Estimates, from a fitted model

Summary
ScSb2
ML-estimated Vickers hardness: 1.3 GPa
Summary
NbHo2PrO7 (#63)
ML-estimated Vickers hardness: 7.0 GPa
Summary
Ti3Pt0.59Au0.41
ML-estimated Vickers hardness: 7.2 GPa